Predictions of a model fitted to DFT for possibly hypothetical materials.

With ML-r2SCAN+rVV10, we obtain for triclinic H₈O₁₄Sb₄Si₁₂Tl₂ (space group P1̄) a hole mass of 1.23 m_e.